Machine-learning estimates, not calculations

Formula & Theory & Remark & Ideal work of separation [J/m^2] \\
\hline
Mg(0001) on BaO(001) (rock salt structure) & ML-estimated r2SCAN+rVV10 & this method failed a lab check: a work of adhesion's change between two substrates & 0.63 \\
Pm-3m ZrIr3(100) on Fm-3m YN(100) & ML-estimated r2SCAN+rVV10 & this method failed a lab check: work of separation & 2.46 \\
Fd-3m HfMo2(110) on Fm-3m LiI(110) & ML-estimated r2SCAN+rVV10 & this method failed a lab check: work of separation & 1.01 \\
P63mc InN(10-10) on F-43m BAs(110) & ML-estimated r2SCAN+rVV10 & - & 1.52 \\